# Values estimated by a neural network for materials that may not exist (not calculations)

ML-r²SCAN+rVV10 predicts that amorphous Sb40Ge21Te34Se5 (remark: a learned potential made the glass) has a density of 5.77 g/cm^3.
ML-r²SCAN predicts that a-ZrO2 covered by Bi3Ir (remark: a learned potential made the glass) has a work of separation with slabs frozen at the interface geometry of 0.13 J m-2.